Surrogate-model predictions (not calculations).

We ran ML-r2SCAN on triclinic O$_{13}$Sn$_3$V$_2$Zn$_2$ in P-1 and found that its r2SCAN electronic dielectric constant is 4.29. We ran ML-r2SCAN on orthorhombic BiCl$_4$Fe in Pmm2 and found that its r2SCAN electronic dielectric constant is 4.16. We ran ML-r2SCAN and r2SCAN+rVV10 on tetragonal AgCdInSe$_3$ in I-42d and found that its clamped-ion dielectric permittivity ε(∞) is 7.83. When monoclinic GaO$_8$SbTi$_2$ in P2/c is calculated with ML-r2SCANh, the clamped-ion dielectric permittivity ε(∞) is 4.88. We ran ML-r2SCANh on monoclinic GaK$_4$LaO$_5$ in Cm and found that its clamped-ion dielectric permittivity ε(∞) is 2.92. When ThZrSe6 in Pm is calculated with ML-r2SCAN, the clamped-ion dielectric permittivity ε(∞) is 7.83. When triclinic Be$_2$Ca$_9$O$_{12}$Zn in P1 is calculated with ML-HSE06, the clamped-ion dielectric permittivity ε(∞) is 3.32. When monoclinic Ba$_2$Cu$_2$SSe$_2$ in C2/m is calculated with ML-r2SCAN and r2SCAN+rVV10, the clamped-ion dielectric permittivity ε(∞) is 7.09. We ran ML-r2SCAN on triclinic AuCaNp$_3$O$_{10}$ in P1 and found that its r2SCAN electronic dielectric constant is 6.08. We ran ML-HSE06 on orthorhombic Bi$_4$HfMgO$_{18}$Sc$_6$ in Pmmn and found that its clamped-ion dielectric permittivity ε(∞) is 4.56. We ran ML-PBEsol+U on rhombohedral Ba$_7$CaIr$_2$O$_{12}$ in R32 and found that its clamped-ion dielectric permittivity ε(∞) is 5.95. We ran ML-HSE06 on olivine iron germanium sulfide and found that its clamped-ion dielectric permittivity ε(∞) is 6.80.